Properties predicted by machine learning for real and hypothetical materials (not calculations)

1. nickel aluminum sulfide (NiAl2S4) in P-3m1, #164: ML-r²SCAN+rVV10 shear modulus 27 GPa
2. strontium cobalt niobium oxide (Sr4CoNbO8) in Cmmm, #65: ML-r²SCAN shear modulus 80 GPa